Estimated by a model fitted to DFT

When Nb3Ge(100) on top of Co2Si(100) is calculated with estimated r2SCAN+rVV10, the work of separation is 5.5 J/m². When InNbO4(11-1) on top of YN(100) is calculated with estimated r2SCAN+rVV10, the work of separation is 1.46 J/m². When Ti2GaN(0001) on top of HfW2(111) is calculated with estimated r2SCAN+rVV10, the work of separation is 5.95 J/m². When HfN(100) on top of HfGeO4(001) is calculated with estimated r2SCAN+rVV10 (remark: this method failed a lab check: work of separation), the work of separation is 2.61 J/m². When Ba(110) on TaN-ended Ta2N(11−21) (ε-Fe2N structure) is calculated with estimated r2SCAN+rVV10 (remark: this method has passed no lab check, and failed one on pairs that react), the work of separation is 1.7 J/m². We ran estimated r2SCAN+rVV10 on SnS(100) on top of LaCuOSe(100) and found that its work of separation is 0.66 J/m². When ZrW2(110) on top of RuAl(110) is calculated with estimated r2SCAN+rVV10, the work of separation is 4.76 J/m². We ran estimated r2SCAN+rVV10 on the CoAl(110)/W2C(101) (ζ-Fe2N structure) interface (remark: this method has passed no lab check, and failed one on pairs that react) and found that its work of separation is 3.74 J/m². We ran estimated r2SCAN+rVV10 on NbP(001) on top of PtSn(10-11) and found that its work of separation is 3.75 J/m². We ran estimated r2SCAN+rVV10 on Fm-3m Rh(111) on Pm-3n Mo3Si(100) and found that its work of separation is 4.96 J/m². We ran estimated r2SCAN+rVV10 on V2C(110) on top of LaMg3(100) and found that its work of separation is 2.76 J/m². We ran estimated r2SCAN+rVV10 on Mo(100) on top of Mo5Ge3(100) and found that its work of separation is 3.72 J/m².